Surrogate-model predictions

When Zr(0001) on Sc-ended ScB2(0001) (aluminium diboride structure) is calculated with surrogate r2SCAN+rVV10 (remark: this method has passed no lab check, and failed one on pairs that react), the work of interfacial separation per unit area is 3.08 J m⁻².
We ran surrogate r2SCAN+rVV10 on a SrSn₂As₂(0001)/Pd₄S(001) junction and found that its interface separation energy is 2.33 J m⁻².
When a HfSi₂(010)/ScSe(100) junction is calculated with surrogate r2SCAN+rVV10, the interface separation energy is 1.85 J m⁻².
When a Lu(101̄1)/Cu₂ZnGeSe₄(101) junction is calculated with surrogate r2SCAN+rVV10 (remark: this method failed a lab check: work of separation), the interface separation energy is 3.23 J m⁻².